Formula	Symmetry	System	Method	Remark	Result
orthorhombic BaTeS₃	No. 62	substitutional H impurity at the S site (H_S), in the growth that favours it most	ML-r2SCAN+rVV10 with HSE06 band edges	further charges may be stable	midgap formation energy 1.43 eV
TiSi₂(001) (Cmcm)/Cu₂CdSiTe₄(001) (I4̄2m) interface	-	-	ML-r2SCAN+rVV10 with HSE06 band edges	this method failed a lab check	Schottky barrier height for electrons 0.57 eV
monoclinic Mo₃Al₂Cu₄	No. 5	-	ML-r²SCAN	-	electrical resistivity at 300 K 34.1 micro-ohm cm
a-Zr₀.₉Ti₀.₁O₁.₇₁N₀.₁₉/single-layer WS₂	-	-	ML-r2SCAN with hybrid band edges	a learned potential made the glass; this method failed a lab check	electron tunneling barrier 1.13 eV